LaAu3Lu4O12 (space group Im-3) by ML-DFT-r2SCAN -> mean longitudinal polar phonon 52 meV
Ca2NiIrAs2 (space group P-6m2) by ML-DFT-r2SCAN -> elastic constant (C13) 45 GPa